formula, space group, case, functional, remark, result
ZrHf2N, "R-3m, no. 166", -, ML-r²SCAN+rVV10, -, cell volume per atom 17.3 A^3/atom
Zn3Cd4Sr2Ge, "P-4m2, no. 115", -, ML-r2SCAN, -, absorption cross section per unit volume of a small sphere in water from 700 to 1350 nm 4.43 μm²/μm³
glassy Ti0.52Li0.3B0.18Ox, -, -, ML-r²SCAN+rVV10, a learned potential made the glass, mean cationic coordination number ⟨CN⟩ 4.83
BaFr6F8, "Fm-3m, no. 225", -, ML-r2SCAN, -, cohesion energy 3.98 eV atom⁻¹
Al3Zn3Nb, "R-3m, no. 166", -, ML-r2SCAN, -, solar absorptance of an opaque sample 45.8 %
Sn2Ac2O7, "Fd-3m, no. 227", -, ML-r2SCAN, -, largest gap in the phonon spectrum 30 cm⁻¹
Ni2Sr13, "P-6m2, no. 187", -, ML-r2SCAN, -, spectral reflectance R(λ) at 450 nm 57.2 %
La2Y4Ti4Zn5In7, P-4m2, -, ML-r2SCAN, -, absorptive part ε2 of the complex permittivity for 633 nm light 20.0
TiCu2O4, "Imma, no. 74", -, ML-r2SCAN, -, maximum local magnetic moment 0.64 Bohr magnetons
PbAgRbBr4, "Imma, no. 74", -, ML-r²SCAN+rVV10 shifted to the HSE06 gap, -, ideal PCE at 0.5 μm absorber thickness (direct transitions only) 0.2 %
Ir42Mo14Co10Mn5, "Fmmm, no. 69", -, ML-r2SCAN, -, "relative change in magnetic moment per unit volumetric strain, (dM/M)/(dV/V) 1.29"
RhNi3Cr3, "I4/mmm, no. 139", -, ML-r2SCAN, -, magnitude of the spin polarisation of the Fermi-level density of states 0.6 %
Pt2Fe, "Fd-3m, no. 227", -, ML-r2SCAN, -, absorptive part ε2 of the complex permittivity for 633 nm light 31.1
Ti2MnCaO6, "R3, no. 146", -, ML-r²SCAN+U, -, highest phonon frequency ω_max 731 cm⁻¹
Pt40Fe15Zr, "P1, no. 1", -, ML-r2SCAN, "probably metallic, and in good metals electrons carry most of the heat", lower limit of lattice thermal conductivity 0.763 W/m-K
InGa3N4, P-43m, interstitial H, ML-HSE06, further charges may be stable, charge-state transition level (+/0) under the CBM 0.02 eV